Compound & Space group & Theory & Predicted band gap [eV] \\
\hline
NaNb3O8 (sodium triniobate) & Pm-3m & ML-r2SCAN meta-GGA & 2.18 \\
LaGd3Ta12O36 & Cm & ML-r2SCAN meta-GGA & 3.79 \\